Properties predicted by machine learning (not calculations).

ScY2Ru (Imm2) by ML-DFT (r2SCAN) -> visible light transmission (VLT) through a 10 nm film 27.2 %
hexagonal ordered Ba0.5Ca0.5Eu2Cu3Au3 (P6/mmm) by ML-DFT (r2SCAN) -> visible light transmission (VLT) through a 10 nm film 37.9 %
orthorhombic W2Nb3B6 (Cmmm) by ML-DFT (r2SCAN) -> visible light transmission (VLT) through a 10 nm film 24.8 %
LaCoTl (P-62m) by ML-DFT (r2SCAN) -> visible light transmission (VLT) through a 10 nm film 20.1 %
rhombohedral Ni5Ir (R-3m) by ML-DFT (r2SCAN) -> visible light transmission (VLT) through a 10 nm film 16.6 %
tetragonal V5TlAl2 (I4/mmm) by ML-DFT (r2SCAN) -> visible light transmission (VLT) through a 10 nm film 17.8 %
rhombohedral DyThFeB8Ru (R3m) by ML-DFT (r2SCAN) -> visible light transmission (VLT) through a 10 nm film 24.2 %
rhombohedral MnNaF (R-3m) by ML-DFT (r2SCAN) -> visible light transmission (VLT) through a 10 nm film 57.3 %
rhombohedral Ba2PdGaCu6 (R-3m) by ML-DFT (r2SCAN) -> visible light transmission (VLT) through a 10 nm film 33.0 %
orthorhombic Lu7Rh2S2 (Imm2) by ML-DFT (r2SCAN) -> visible light transmission (VLT) through a 10 nm film 37.3 %
tetragonal Ca6ZnIn (I4/mmm) by ML-DFT (r2SCAN) -> visible light transmission (VLT) through a 10 nm film 61.5 %
monoclinic Ca3Nb10Ge3B6Te (C2/m) by ML-DFT (r2SCAN) -> visible light transmission (VLT) through a 10 nm film 26.6 %